Estimates, from a fitted model

Columns: ML-estimated a lattice parameter [Å]; ML-estimated shear modulus G [GPa]; ML-estimated modulus of compression [gigapascals]
AlCu₂Li (P6₃/mmc, No. 194), 5.46, 43.5, 87
O₁₅Sr₃Tb₇ (P6₃/mcm, No. 193), 7.5, 66, 133
P6/mmm GdCo2Al9, 7.8, 70, 98
I-4c2 Mg0.64Zn0.36Ag0.965Co0.005Sb0.99, 7.5, 23.1, 57
N₂TiZn (P4/nmm, No. 129), 3.72, 63, 152
Sc₀.₇Ti₀.₃Al₃ (Pm3̄m, No. 221), 4.16, 67, 92
Fd-3m YMn3.24Zn13.293In3.99Bi1.477, 12.4, 36.4, 77
I41/amd Lu0.54Y0.46VO4, 7.1, 53, 137
Al₁₈Fe₆Mn₃₂N₄₄ (Pm3̄m, No. 221), 3.64, 86, 161
ScFe₀.₈Mn₀.₂O₃ (P6₃cm, No. 185), 6.23, 71, 178
CaGa₂H₈ (P4₂/m, No. 84), 7.0, 12.4, 19.1
P-3m1 Cs2In6Si3Ta14, 8.6, 55, 106
P312 GaBiSeO6, 5.05, 62, 145
R-3c Cs4CaBr6, 11.5, 7.2, 13.7
CoO₀.₈₈F₀.₁₂ (R3̄m, No. 166), 4.69, 62, 167
I4/mmm Sr2CuS2I2, 4.45, 15.7, 32.8